Machine-learning estimates, not calculations

- MoP(10-10) [P-6m2]/SnF3(100) [Fm-3m] junction: surrogate r2SCAN+rVV10 (remark: this method failed a lab check: work of separation) work of interfacial separation 0.48 J/m2
- Cr(100) [Im-3m]/CuS2(100) [Pa-3] junction: surrogate r2SCAN+rVV10 work of interfacial separation 4.12 J/m2
- SrTl(110) [Pm-3m]/SrTiN2(001) [P4/nmm] junction: surrogate r2SCAN+rVV10 (remark: this method failed a lab check: work of separation) work of interfacial separation 0.7 J/m2
- F-43m GaN(110) on Pnma SrSnO3(001): surrogate r2SCAN+rVV10 work of interfacial separation 2.48 J/m2
- Rb2PtC2(10-10) [P-3m1]/AgCl(110) [Fm-3m] junction: surrogate r2SCAN+rVV10 work of interfacial separation 0.44 J/m2
- LiPd(10-11) [P-6m2]/Zr2Ni(211) [I4/mcm] junction: surrogate r2SCAN+rVV10 work of interfacial separation 2.85 J/m2
- Cs2O(0001) [R-3m]/Si2N2O(100) [Cmc21] junction: surrogate r2SCAN+rVV10 work of interfacial separation 1.11 J/m2
- Pb(111) [Fm-3m]/CoB(001) [Pnma] junction: surrogate r2SCAN+rVV10 work of interfacial separation 2.4 J/m2
- R-3m KDyS2(10-14) on F-43m SiGe(110): surrogate r2SCAN+rVV10 work of interfacial separation 0.76 J/m2
- Co(100) [Fm-3m]/TbZn(100) [Pm-3m] junction: surrogate r2SCAN+rVV10 work of interfacial separation 3.98 J/m2
- ScSe(100) [Fm-3m]/YCu5(10-10) [P6/mmm] junction: surrogate r2SCAN+rVV10 work of interfacial separation 1.46 J/m2
- Ti(0001) in contact with β-gallia-type Al2O3(100): surrogate r2SCAN+rVV10 (remark: this method failed a lab check: a work of adhesion's change between two substrates) work of separation (WoS) 1.28 J/m2
- Nb4N5(100) [I4/m]/TbZn(100) [Pm-3m] junction: surrogate r2SCAN+rVV10 work of interfacial separation 3.37 J/m2
- Gd2BiO2(001) [I4/mmm]/Ir2Si(010) [Pnma] junction: surrogate r2SCAN+rVV10 work of interfacial separation 3.37 J/m2
- NiSi(111) [Pnma]/CdZnTe2(100) [P-4m2] [zincblende (110)] junction: surrogate r2SCAN+rVV10 (remark: this method failed a lab check: work of separation) work of interfacial separation 1.2 J/m2
- MnGa(001) [P4/mmm]/PdSi(011) [Pnma] junction: surrogate r2SCAN+rVV10 work of interfacial separation 3.05 J/m2
- Zr3Te(101) [I-4]/Nb2Se9(010) [P-1] junction: surrogate r2SCAN+rVV10 (remark: this method failed a lab check: work of separation) work of interfacial separation 3.09 J/m2
- F-43m ZnTe(110) on Fm-3m Cs2GeF6(111): surrogate r2SCAN+rVV10 work of interfacial separation 0.15 J/m2
- C2/m Sr2Ru3O10(100) on Fd-3m LaPt2(111): surrogate r2SCAN+rVV10 work of interfacial separation 3.75 J/m2
- Zr3Ge(100) [P42/n]/TaN(10-10) [P-62m] junction: surrogate r2SCAN+rVV10 work of interfacial separation 4.69 J/m2
- Zr2InN(0001) [P63/mmc]/TmIn3(111) [Pm-3m] junction: surrogate r2SCAN+rVV10 work of interfacial separation 3.13 J/m2
- P-31c Ti3O(0001) on Fm-3m PtSn2(110): surrogate r2SCAN+rVV10 work of interfacial separation 3.18 J/m2
- Cr(110) [Im-3m]/Ca2PI(0001) [R-3m] junction: surrogate r2SCAN+rVV10 (remark: this method failed a lab check: work of separation) work of interfacial separation 0.54 J/m2
- In(101) in contact with Si-terminated Mo5Si3(110): surrogate r2SCAN+rVV10 (remark: this method has passed no lab check, and failed one on pairs that react) work of separation (WoS) 1.47 J/m2